Values estimated by a neural network for possibly hypothetical materials (not simulated directly)

At the ML-HSE level, ScAu2 in C2/m shows a predicted bandgap of 0.00 eV.
At the ML-HSE level, La3LiMnO8Sr in #38 shows a predicted bandgap of 3.62 eV.
According to ML-HSE, C34H32N2O4 in #2 has a predicted bandgap of 3.14 eV.
At the ML-HSE level, Ag4As2InS8Tl in #82 shows a predicted bandgap of 1.91 eV.